{"compound": "SmPS", "space_group": "Pnma", "method": "ML-DFT (r2SCAN)", "remark": "4f levels left out", "predicted volume deformation potential of the minimum direct band gap [eV]": 1.4}
{"compound": "Ba2La2MgTe2O12", "space_group": "#148", "method": "ML-r2SCAN+U", "predicted volume deformation potential of the minimum direct band gap [eV]": -5.1}
{"compound": "AgCrSnS4", "space_group": "#46", "method": "ML-DFT (r2SCAN)", "predicted volume deformation potential of the minimum direct band gap [eV]": -0.6}